Rough figures, taken from calculations and perturbed at random.

For the migration barrier (in all three dimensions) for diffusion of interstitial palladium in Si (q=0), the approximate HSE06 value is about 0.4 eV.
The predicted migration barrier (in all three dimensions) for Cu migration by the interstitial mechanism in GaAs (F-43m, zinc-blende, charge +1), using approximate r2SCAN, is 0.59 eV.
For Mg migration by the interstitial mechanism in WS2 (P63/mmc, bulk 2H, charge +2), the approximate HSE06 migration barrier (within the (0 0 1) plane) is about 1.0 eV.
The migration barrier (within the (0 0 1) plane) that approximate HSE06 assigns to Bi migration by the vacancy mechanism in SiC (P63mc, 4H, on Si's site, paired with a vacancy of Si, charge -2, unpaired electrons: 1) is 3.51 eV.
